Predictions of a model fitted to DFT for real and hypothetical materials (not calculations)

When La2Pt4Sn3 (P21/c) is calculated with ML-DFT-r2SCAN, the Fermi-surface rms average of vF is 3.65 ×10⁵ m/s. When DyGeSi3 (Pm-3m) is calculated with ML-DFT-r2SCAN, the Fermi-surface rms average of vF is 8.4 ×10⁵ m/s. When Cu2Zn5Zr4 (P2/m) is calculated with ML-DFT-r2SCAN, the Fermi-surface rms average of vF is 2.97 ×10⁵ m/s. When Cu5PdY6 (Cmmm) is calculated with ML-DFT-r2SCAN, the Fermi-surface rms average of vF is 5.34 ×10⁵ m/s. When Hf2RuGaC (P4/mmm) is calculated with ML-DFT-r2SCAN, the Fermi-surface rms average of vF is 4.79 ×10⁵ m/s. We ran ML-DFT-r2SCAN on AsAu2Se4 (I-42m) and found that its Fermi-surface rms average of vF is 2.87 ×10⁵ m/s. We ran ML-DFT-r2SCAN on UCrRhMg2 (I-4m2) and found that its Fermi-surface rms average of vF is 2.89 ×10⁵ m/s. When Bi4La3Mn2Ti6Zr3 (Cmc21) is calculated with ML-DFT-r2SCAN, the Fermi-surface rms average of vF is 1.78 ×10⁵ m/s. When As4HfLaY2 (R3) is calculated with ML-DFT-r2SCAN, the Fermi-surface rms average of vF is 7.07 ×10⁵ m/s. When Ge3NiPr (I4mm) is calculated with ML-DFT-r2SCAN, the Fermi-surface rms average of vF is 7.47 ×10⁵ m/s. When Ca2Cs3F9K (P-3m1) is calculated with ML-DFT-r2SCAN, the Fermi-surface rms average of vF is 0.539 ×10⁵ m/s. When Gd14Mg7Zr10O9 (R32) is calculated with ML-DFT-r2SCAN, the Fermi-surface rms average of vF is 1.78 ×10⁵ m/s. When AsCuPd5 (P4/mmm) is calculated with ML-DFT-r2SCAN, the Fermi-surface rms average of vF is 6.04 ×10⁵ m/s. When Mo2TaTi2 (I4/mmm) is calculated with ML-r²SCAN+rVV10, the Fermi-surface rms average of vF is 3.73 ×10⁵ m/s. When Sr2NiCu3Ga4 (P-4m2) is calculated with ML-DFT-r2SCAN, the Fermi-surface rms average of vF is 6.33 ×10⁵ m/s. We ran ML-DFT-r2SCAN on Al6CrFeLa6Pd4 (P4/mmm) and found that its Fermi-surface rms average of vF is 3.15 ×10⁵ m/s. We ran ML-DFT-r2SCAN on KCo2Sb2 (I4/mmm) and found that its Fermi-surface rms average of vF is 3.94 ×10⁵ m/s. We ran ML-DFT-r2SCAN on Al5Co4Mg (P4/mmm) and found that its Fermi-surface rms average of vF is 4.94 ×10⁵ m/s. We ran ML-DFT-r2SCAN on Ir2La2Ni3Pd3 (P1) and found that its Fermi-surface rms average of vF is 2.53 ×10⁵ m/s. We ran ML-DFT-r2SCAN on BaFe2InSn (P4/nmm) and found that its Fermi-surface rms average of vF is 3.11 ×10⁵ m/s. When AgAu2InY4 (R-3m) is calculated with ML-DFT-r2SCAN, the Fermi-surface rms average of vF is 5.02 ×10⁵ m/s. When C2IrU (Cc) is calculated with ML-DFT-r2SCAN, the Fermi-surface rms average of vF is 1.29 ×10⁵ m/s. We ran ML-r²SCAN+U on Co2F8SbSn (P-1) and found that its Fermi-surface rms average of vF is 1.31 ×10⁵ m/s. We ran ML-DFT-r2SCAN on Cd3Li4Ni2Se6 (Immm) and found that its Fermi-surface rms average of vF is 1.95 ×10⁵ m/s.